Approximate values from a learned model for real and hypothetical materials (not first-principles results).

We ran ML-r²SCAN with HSE06 band edges on ScAg deposited on AlGaSb2(110) (remark: this method failed a lab check) and found that its electron barrier is 0.26 eV.
When Er5Si3 deposited on Si(110), with interfacial N is calculated with ML-r²SCAN with HSE06 band edges (remark: this method failed a lab check; 4f levels left out), the electron barrier is 0.36 eV.
We ran ML-r²SCAN with HSE06 band edges on Hf2Ga on ZnO(000-1) (remark: this method failed a lab check) and found that its electron barrier is -0.04 eV.
When ZrGa on Ge(001) is calculated with ML-r²SCAN with HSE06 band edges (remark: this method failed a lab check), the electron barrier is 0.47 eV.
When CoSn2 deposited on Si(111) is calculated with ML-r²SCAN with HSE06 band edges (remark: this method failed a lab check), the electron barrier is 0.60 eV.
When TaS2 deposited on diamond(001) is calculated with ML-r²SCAN with HSE06 band edges (remark: this method failed a lab check), the electron barrier is 3.70 eV.
We ran ML-r²SCAN with HSE06 band edges on Tl deposited on AlGaN2(000-1) (remark: this method failed a lab check) and found that its electron barrier is 3.11 eV.
We ran ML-r²SCAN with HSE06 band edges on TaIr3 deposited on InGaAs2(001) (remark: this method failed a lab check) and found that its electron barrier is 0.01 eV.
When ScAs deposited on F-terminated diamond(110) is calculated with ML-r²SCAN with HSE06 band edges (remark: this method failed a lab check), the electron barrier is 0.99 eV.
When NbB on GaN(000-1) is calculated with ML-r²SCAN with HSE06 band edges (remark: this method failed a lab check), the electron barrier is 0.20 eV.
We ran ML-r²SCAN with HSE06 band edges on Zr2Rh deposited on GaP(001) (remark: this method failed a lab check) and found that its electron barrier is 1.00 eV.
When Ti5Ge3 on AlGaAs2(110) is calculated with ML-r²SCAN with HSE06 band edges (remark: this method failed a lab check), the electron barrier is 0.72 eV.
We ran ML-r²SCAN with HSE06 band edges on ErPt2 deposited on c-BN(110) (remark: this method failed a lab check; 4f levels left out) and found that its electron barrier is 2.63 eV.
We ran ML-r²SCAN with HSE06 band edges on HfGe deposited on 3C-SiC(110) (remark: this method failed a lab check) and found that its electron barrier is 0.44 eV.
When MoP deposited on SiGe(001) is calculated with ML-r²SCAN with HSE06 band edges (remark: this method failed a lab check), the electron barrier is 0.68 eV.
We ran ML-r²SCAN with HSE06 band edges on GdB2 deposited on InGaAs2(001) (remark: this method failed a lab check; 4f levels left out) and found that its electron barrier is -0.28 eV.
We ran ML-r²SCAN with HSE06 band edges on Ti5Si3 deposited on AlN(0001) (remark: this method failed a lab check) and found that its electron barrier is 2.05 eV.
We ran ML-r²SCAN with HSE06 band edges on ErAu on CdSe(0001) (remark: this method failed a lab check; 4f levels left out) and found that its electron barrier is -0.52 eV.
When Zr6FeAl2 deposited on Ga2AsSb(001) is calculated with ML-r²SCAN with HSE06 band edges (remark: this method failed a lab check), the electron barrier is 0.01 eV.
We ran ML-r²SCAN with HSE06 band edges on YIr2 deposited on 3C-SiC(001) (remark: this method failed a lab check) and found that its electron barrier is 0.65 eV.
We ran ML-r²SCAN with HSE06 band edges on Hf2Ni deposited on GaP(001) (remark: this method failed a lab check) and found that its electron barrier is 1.04 eV.
When Mg3La deposited on GaP(001) is calculated with ML-r²SCAN with HSE06 band edges (remark: this method failed a lab check), the electron barrier is 0.88 eV.
We ran ML-r²SCAN with HSE06 band edges on AuCu3 deposited on CdS(10-10) (remark: this method failed a lab check) and found that its electron barrier is 0.38 eV.
We ran ML-r²SCAN with HSE06 band edges on V2B3 deposited on GaN(10-10) (remark: this method failed a lab check) and found that its electron barrier is 0.89 eV.
When MoAl5 deposited on In2AsP(001) is calculated with ML-r²SCAN with HSE06 band edges (remark: this method failed a lab check), the electron barrier is -0.15 eV.
When MoRh3 deposited on GaN(000-1) is calculated with ML-r²SCAN with HSE06 band edges (remark: this method failed a lab check), the electron barrier is 1.35 eV.
We ran ML-r²SCAN with HSE06 band edges on Hf2Si on CdSe(000-1) (remark: this method failed a lab check) and found that its electron barrier is 0.02 eV.
When HfPt3 deposited on ZnO(10-10) is calculated with ML-r²SCAN with HSE06 band edges (remark: this method failed a lab check), the electron barrier is -0.09 eV.
We ran ML-r²SCAN with HSE06 band edges on La5Si3 deposited on 4H-SiC(000-1) (remark: this method failed a lab check) and found that its electron barrier is 2.05 eV.
We ran ML-r²SCAN with HSE06 band edges on Ti4P3 deposited on ZnO(000-1) (remark: this method failed a lab check) and found that its electron barrier is 0.10 eV.
We ran ML-r²SCAN with HSE06 band edges on Pt3Si deposited on Ge(111) (remark: this method failed a lab check) and found that its electron barrier is 0.73 eV.
We ran ML-r²SCAN with HSE06 band edges on CuSe2 on β-Ga2O3(100) (remark: this method failed a lab check) and found that its electron barrier is 1.31 eV.